Estimates from a network trained on simulations for real and hypothetical materials (not first-principles results):

crystal, symmetry, case, method, remark, result
In in the Ru matrix (T = 550 K), -, -, ML-r²SCAN, -, GB segregation free energy -0.7 eV
K6Te2Se, #71, "nitrogen-for-selenium substitution, growth conditions giving the lowest defect formation energy", ML-r²SCAN+rVV10 with HSE06 band edges, further charges may be stable, E_form (EF at midgap) 2.7 eV
BeSi2Sb2, I-4, temperature: 300, ML-r²SCAN+rVV10, -, "isotropic average of the lattice thermal conductivity tensor at 300 K without isotopic disorder (phonon Boltzmann equation, r2SCAN meta-GGA) 57 W/(m·K)"
amorphous Si18Se57Te25, -, -, ML-r²SCAN+rVV10, a learned potential made the glass, density (d) 4.2 g/cm^3
"P63/mmc Li3P(10-10) on F-43m GaSb(111)B, fit 2", -, -, ML-r²SCAN+rVV10, this method failed a lab check, work of separation 1.0 J/m²
Au2Bi in contact with β-Ga2O3(001), -, -, ML-r²SCAN with HSE06 band edges, this method failed a lab check, n-SBH 1.0 eV
YCd, P4/nmm, -, ML-r²SCAN, -, Drude plasma energy ħΩ_p 3.9 eV
amorphous 84.6SnO2–9.9In2O3–5.5ZrO2 (mol%), -, -, ML-r²SCAN+rVV10, a learned potential made the glass, E_form -1.8 eV per atom
"Fm-3m PbTe(111) on Fm-3m TiN(100), fit 2", -, -, ML-r²SCAN+rVV10, this method failed a lab check, work of separation 0.6 J/m²
Ag9Na3Te4Se2, #139, -, ML-r²SCAN, -, effective mass of electrons 0.14 m0
film of Cr(110) on zinc blende-type SiC(110), -, -, ML-r²SCAN+rVV10 with HSE06 band edges, -, n-SBH 0.5 eV
RuBaO3, #194, (21-30) facet, ML-RPBE, -, OH adsorption energy (RPBE) -0.4 eV
"Pm-3m Ca3BiN(100) with a P4/mbm Hf3Ge2(110) overlayer, fit 3", -, -, ML-r²SCAN+rVV10 with HSE06 band edges, this method failed a lab check, n-SBH 0.6 eV
YVO4, I41/a, -, ML-DD-RSH-CAM with spin-orbit coupling, -, estimated band gap Eg 5.6 eV
Zn3BeSe4, P-43m, Al on Be's site, ML-r²SCAN with HSE06 band edges, further charges may be stable, (+/0) thermodynamic transition level above the valence band edge 3.0 eV
VHfSr2O6, #12, -, ML-r²SCAN+U, -, estimated band gap Eg 0.9 eV